# Values estimated by a neural network for known or invented materials

Q: What does ML-DD-RSH-CAM give for interstitial Mg in Mg3TeO6 [Pm] (remark: further charges may be stable)?
A: The charge-state transition level (+1/0) referenced to the VBM is 5.79 eV.